Predictions of a model fitted to DFT for possibly hypothetical materials (not simulated directly)

With ML-r²SCAN+rVV10, we obtain for FrIBr in I4/mmm a hole mass (in the ab plane) of 3 m_e.